# Estimates from a network trained on simulations (not simulated directly)

When triclinic Li8TiMo5PtO23 in P-1 is calculated with ML-HSE06 (remark: without LO-TO splitting), the highest optical phonon frequency at Γ is 978 cm^-1.